{"compound": "CdP2(100)/cubic CdS(110) interface", "method": "ML-r2SCAN+rVV10", "remark": "this method failed a lab check", "W_sep [J/m²]": 0.66}
{"compound": "Zr6Ta5Ga2C8", "space_group": "C2/m, No. 12", "system": "(13-2) slab", "method": "ML-r²SCAN", "surface energy γ [J/m²]": 2.07}